Surrogate-model predictions

crystal; space group; system; theory; remark; result
β-Ga2O3; -; substitutional N on the O site with one Na atom in place of a host Ga atom as its nearest neighbour; ML-estimated HSE06; shallow levels aren't counted; transition level above valence band (0/-1) 2.34 eV
A-La2O3; -; C_O substitutional defect adjacent to one K atom in place of a host La atom; ML-HSE06; shallow levels aren't counted; -3/-4 charge-state transition energy above the VBM 4.28 eV
w-AlN; -; Al monovacancy as a nearest neighbour of the Be interstitial; ML-HSE06; shallow levels aren't counted; (+1/0) level measured from the valence band maximum 1.15 eV
silicon; -; 1NN complex of the Te_Si substitutional defect with an extra Na atom between lattice sites; ML-estimated HSE06; shallow levels aren't counted; transition level above valence band (+3/+2) 0.23 eV
α-BeO; -; Na on Be's site next to Sc on Be's site; surrogate HSE06; shallow levels aren't counted; position of the +2/+1 level above the VBM 0.04 eV
bixbyite Sc2O3; -; As on O's site next to Ge on Sc's site; ML-HSE06; shallow levels aren't counted; ε(+3/+2) referenced to the valence band edge 1.87 eV
α-Al2O3; -; Ca_Al-Zn_Al pair; surrogate HSE06; shallow levels aren't counted; +1/0 ionization level above the VBM 0.67 eV
Hf0.5Zr0.5O2 in hafnia's polar orthorhombic form, with Hf and Zr in alternate (001) planes; -; N occupying one O site paired with Y on the Hf sublattice at nearest-neighbour distance; ML-HSE06; shallow levels aren't counted; location of ε(+3/+2) above the valence band edge 1.31 eV
hexagonal BN; -; Na interstitial as a nearest neighbour of the B-on-N substitution; ML-HSE06; shallow levels aren't counted; (+1/0) level measured from the valence band maximum 1.98 eV
HfO2; Pca21; aluminum substituting for hafnium next to silicon on the oxygen site; ML-HSE06; shallow levels aren't counted; (-2/-3) level measured from the valence band maximum 3.84 eV
β-Si3N4; P63/m; B_Si-Fe_Si complex; ML-estimated HSE06; shallow levels aren't counted; -2/-3 ionization level above the VBM 4.52 eV
SiGe, ordered as zinc blende (the real alloy is random); -; Ga occupying one Si site as a nearest neighbour of a single Se atom replacing Ge; estimated HSE06; shallow levels aren't counted; +1/0 thermodynamic level (from VBM) 1.04 eV
α-quartz SiO2; -; Ca on Si's site next to interstitial O; ML-HSE06; shallow levels aren't counted; transition level above valence band (+1/0) 1.37 eV
monoclinic ZrO2; -; Ba on Zr's site next to Ge on Zr's site; ML-predicted HSE06; shallow levels aren't counted; transition level above valence band (-2/-4) 4.3 eV
MgO; Fm-3m; Sc_Mg substitutional defect adjacent to the Be interstitial; ML-HSE06; shallow levels aren't counted; transition level above valence band (+3/+1) 4.65 eV
bulk 2H-MoS2; -; Ge on the Mo sublattice immediately neighbouring the B_Mo substitutional defect; estimated HSE06; shallow levels aren't counted; thermodynamic charge transition level (-2/-3) from the valence band 0.98 eV
4H-SiC; -; Ti_Si-Zn_Si complex; ML-HSE06; shallow levels aren't counted; -1/-2 charge-state transition energy above the VBM 1.04 eV
wurtzite ZnO; P63mc; Fe_Zn-Li_Zn complex; ML-predicted HSE06; shallow levels aren't counted; transition level above valence band (0/-1) 2.35 eV
rhombohedral LaAlO3; -; substitutional Y on the Al sublattice beside Re on the La site; estimated HSE06; shallow levels aren't counted; location of ε(0/-1) above the valence band edge 4.33 eV
Si2N2O; Cmc21; Al on Si's site next to I on O's site; ML-estimated HSE06; shallow levels aren't counted; thermodynamic charge transition level (0/-2) from the valence band 5.55 eV
diamond; -; substitutional Au on the C site with Bi occupying one C site as its nearest neighbour; ML-predicted HSE06; shallow levels aren't counted; (+1/0) level measured from the valence band maximum 0.83 eV
sphalerite-type CdTe; -; first-neighbour pair formed by the S-on-Te substitution and P on the Te sublattice; estimated HSE06; shallow levels aren't counted; ε(+1/-1) above the valence band maximum 0.2 eV
zinc-blende ZnTe; -; Hf_Zn substitution beside Cl substituting for Te; surrogate HSE06; shallow levels aren't counted; +3/+1 level, VBM-referenced 0.84 eV
diamond-cubic germanium; Fd-3m, #227; Al at a substitutional site complexed with vanadium in an interstitial position; ML-predicted DFT-HSE06; shallow levels aren't counted; transition level above valence band (+1/0) 0.53 eV
zinc-blende InP; F-43m; Mg on In's site next to interstitial P; estimated HSE06; shallow levels aren't counted; +2/0 level relative to the VBM 0.61 eV
2H-WSe2; -; Ge_W substitutional defect as a nearest neighbour of the Ni interstitial; surrogate HSE06; shallow levels aren't counted; 0/-1 ionization level above the VBM 0.41 eV
zinc-blende ZnSe; F-43m; N_Se-Zr_Zn complex; ML-HSE06; shallow levels aren't counted; +1/0 charge-state transition energy above the VBM 2.26 eV